{"compound": "orthorhombic Bi2SiO5", "space_group": "Cmc21, orthorhombic", "system": "N_O", "method": "ML-HSE06", "remark": "further charges may be stable", "(1-/0) defect level above the top of the valence band [eV]": 1.35}
{"compound": "ZnTe", "system": "N_Te", "method": "ML-HSE06", "remark": "further charges may be stable", "(1-/0) defect level above the top of the valence band [eV]": 0.08}
{"compound": "largely disordered Re3Y/a-SiO2", "method": "ML-r²SCAN", "remark": "a learned potential made the glass", "work of separation with slabs frozen at the interface geometry [J m⁻²]": 3.20}
{"compound": "SrRuGe", "space_group": "P4/nmm, tetragonal", "system": "(001) surface", "method": "ML-r²SCAN", "*H2O adsorption energy ΔE from r2SCAN [eV]": -0.65}
{"compound": "La4(P2Se6)3", "space_group": "P-1, triclinic", "system": "(-111) surface, from the bulk band edges", "method": "ML-HSE06", "VBM depth below vacuum [eV]": 6.22}
{"compound": "a-SiO2/a-HfO2 interface with Ce–W oxide interlayer (cation ratio 50:50)", "method": "ML-r²SCAN", "remark": "a learned potential made the glass; this method failed a lab check; the HfO2 is largely crystalline", "ΔV_th [V]": -0.474}
{"compound": "HgGe2Bi2", "space_group": "I41/amd, tetragonal", "method": "ML-r2SCAN+rVV10", "plasma energy [eV]": 2.56}
{"compound": "AgCu2PS4(110) [Pmn21]/germanium telluride (100) [Fm-3m] junction", "method": "ML-r2SCAN+rVV10 with HSE06 band edges", "valence band step from GeTe to AgCu2PS4 [eV]": -1.13}
{"compound": "amorphous Ta64Fe18B12Hf6", "method": "ML-r²SCAN", "remark": "a learned potential made the glass", "E_form [eV per atom]": 0.04}
{"compound": "phosphorene monolayer contacted by platinum(111)", "method": "ML-r2SCAN+rVV10", "unrelaxed interfacial cleavage energy [J m⁻²]": 2.96}
{"compound": "aluminum arsenide–In0.25Al0.1875Ga0.5625Sb heterointerface on a (001) GaSb substrate", "method": "ML-HSE06 with spin–orbit coupling", "remark": "this method failed a lab check", "valence band step from In0.25Al0.1875Ga0.5625Sb to AlAs [eV]": -0.85}
{"compound": "CsSmAsS4", "space_group": "P212121", "method": "ML-r2SCAN+rVV10", "formation enthalpy [eV per atom]": -1.33}
{"compound": "beryllium oxide (10-10) [P63mc]/zinc sulfide (100) [F-43m] junction", "method": "ML-r2SCAN+rVV10 with HSE06 band edges", "valence band step from ZnS to BeO [eV]": -2.76}
{"compound": "C2H3N3O5SZn2", "space_group": "Pnma, orthorhombic", "method": "ML-r2SCAN+rVV10", "valence-band hole effective mass [m₀]": 5.6}
{"compound": "MgZn2Se3", "space_group": "Imm2, orthorhombic", "system": "(010) surface", "method": "ML-r²SCAN", "surface energy [J m⁻²]": 0.43}
{"compound": "Nb3VO10", "space_group": "P21/c, monoclinic", "system": "(10-3) surface, from the bulk band edges", "method": "ML-r²SCAN", "VBM depth below vacuum [eV]": 8.20}